ML estimates for materials that may not exist (not first-principles results).

ML-r2SCAN+rVV10 run on K16Eu3BeP6Se2S32 in P-1, No. 2 finished: κL (avg., isotopically pure, 300 K, r2SCAN-BTE) = 0.49 W/(m K)
ML-r2SCAN with HSE06 band edges run on TlHgO(PO4) in C2/c, No. 15, Tl vacancy (remark: further charges may be stable) finished: (0/-1) acceptor level above the valence band = 1.31 eV